Estimates, from a fitted model

Table. ML-estimated formation enthalpy [eV per atom].
Na3NiS2 (I4132) is -1.0
cubic Zr₂Er₂O₇ (Fd-3m) is -3.8
magnesium hexafluoroantimonate is -2.6
NdRbCs₂Br₆ is -2.2
Be₃TaF₁₁ is -3.4
VAl is -0.26
CsTcO4 is -1.8
HfAl₂.₄Zn₀.₆ is -0.44
AlSrSiO₄F is -3.6
Ru₂Y is -0.26
Gd₁₄O₂₄Se is -3.6
Ta₀.₆Nb₀.₄Cl₅ is -1.4
Te₀.₂₉Se₀.₇₁ is -0.02
Co₀.₉₇Fe₀.₀₃Ru is 0.05
NaN is -0.09
Ca₃H₄I₄ is -1.2
Zn₂₀Fe₂Ho is -0.14
BAu (P213) is 0.22
Ta3BiO9 is -2.7
potassium digermanate is -2.1
Ta₂RuGe is -0.44
FeBaRbF₆ is -3.2
Co₂HfS₄ is -1.0
Ba(SbS3)2 is -0.70
Pr₃K₂CBr₇ is -1.9
tungsten(III) iodide is -0.21
PrFO is -4.2
CdSm₂SBr₂Cl₄ is -2.1
ScBr3 is -2.0
Rb₂I₇ is -0.78
FeBa₂Te₅Sb is -0.9
AsP₃F₁₈ is -2.6